{"compound": "Sn8NaCs4TeI3Cl16", "space_group": "#1", "method": "ML-HSEsol", "predicted energy band gap [eV]": 2.74}
{"compound": "Cr12Y16Ca3As6Se34", "space_group": "#12", "method": "ML-DFT-HSE06", "predicted energy band gap [eV]": 0.00}
{"compound": "Ti8Mo4SbO48P7", "space_group": "#1", "method": "ML-DFT-HSE06", "predicted energy band gap [eV]": 3.77}
{"compound": "Y2CaPbO6", "space_group": "P21/c", "method": "ML-DFT-HSE06", "predicted energy band gap [eV]": 3.84}
{"compound": "YSi4H18C", "space_group": "#12", "method": "ML-DFT-HSE06", "predicted energy band gap [eV]": 4.62}
{"compound": "Rb2LiSbSe4", "space_group": "#121", "method": "ML-DFT-HSE06", "predicted energy band gap [eV]": 2.46}
{"compound": "Ga2Al2Sc2Ba6O15", "space_group": "#15", "method": "ML-DFT-HSE06", "predicted energy band gap [eV]": 5.19}
{"compound": "La8SiSn6N14O4", "space_group": "P-3m1", "method": "ML-DFT-HSE06", "predicted energy band gap [eV]": 1.72}
{"compound": "AuGa2Se", "space_group": "Cmc21", "method": "ML-DFT-HSE06", "predicted energy band gap [eV]": 0.00}
{"compound": "C15H9Br3N2O4S", "space_group": "#2", "method": "ML-GW (G₀W₀@r²SCAN)", "predicted energy band gap [eV]": 4.37}
{"compound": "Al4SiO8", "space_group": "#115", "method": "ML-DFT-HSE06", "predicted energy band gap [eV]": 6.46}
{"compound": "Bi2Au2Cs", "space_group": "#139", "method": "ML-DFT-HSE06", "predicted energy band gap [eV]": 0.00}
{"compound": "Ba4Sb2Se", "space_group": "Pmn21", "method": "ML-DFT-HSE06", "predicted energy band gap [eV]": 1.35}
{"compound": "TeS3", "space_group": "#155", "method": "ML-DFT-HSE06", "predicted energy band gap [eV]": 1.88}
{"compound": "Ra3TiH8C9O3", "space_group": "#1", "method": "ML-DFT-HSE06", "predicted energy band gap [eV]": 2.08}
{"compound": "AuScO2", "space_group": "P63/mmc", "method": "ML-HSEsol", "predicted energy band gap [eV]": 3.03}
{"compound": "AlTl2H7N", "space_group": "R-3m", "method": "ML-DFT-HSE06", "predicted energy band gap [eV]": 1.19}
{"compound": "Sc5TaIr6", "space_group": "Immm", "method": "ML-DFT-HSE06", "predicted energy band gap [eV]": 0.00}
{"compound": "Pb3ZrO8", "space_group": "P2/c", "method": "ML-DFT-HSE06", "predicted energy band gap [eV]": 1.89}
{"compound": "SnTbO3", "space_group": "#46", "method": "ML-DFT-HSE06", "remark": "4f levels left out", "predicted energy band gap [eV]": 2.77}
{"compound": "Li6Ag4Se3S2", "space_group": "P63/mcm", "method": "ML-DFT-HSE06", "predicted energy band gap [eV]": 1.75}
{"compound": "Nb3MnZr3C4N4", "space_group": "#166", "method": "ML-DFT-HSE06", "predicted energy band gap [eV]": 0.00}
{"compound": "Zr2TiSnO8", "space_group": "C2/m", "method": "ML-GW (G₀W₀@r²SCAN)", "predicted energy band gap [eV]": 4.19}
{"compound": "Na4Fe2Mo3O14", "space_group": "R3m", "method": "ML-DFT-HSE06", "predicted energy band gap [eV]": 3.67}
{"compound": "HfZnBa3O6", "space_group": "#167", "method": "ML-HSEsol", "predicted energy band gap [eV]": 5.04}
{"compound": "BiCoMoO6", "space_group": "P-31c", "method": "ML-DFT-HSE06", "predicted energy band gap [eV]": 1.77}
{"compound": "TiCrTe4", "space_group": "#10", "method": "ML-DFT-HSE06", "predicted energy band gap [eV]": 0.00}
{"compound": "W5Ir2B14", "space_group": "Pmmn", "method": "ML-DFT-HSE06", "predicted energy band gap [eV]": 0.00}
{"compound": "HfTa63N64", "space_group": "Fm-3m", "method": "ML-DFT-HSE06", "predicted energy band gap [eV]": 0.00}
{"compound": "CaAgP", "space_group": "P63/mmc", "method": "ML-DD-RSH-CAM with spin-orbit coupling", "predicted energy band gap [eV]": 0.76}
{"compound": "PuCeTl2P4", "space_group": "#10", "method": "ML-DFT-HSE06", "predicted energy band gap [eV]": 0.00}
{"compound": "SnPt3Sr2Ge4", "space_group": "#115", "method": "ML-DFT-HSE06", "predicted energy band gap [eV]": 0.00}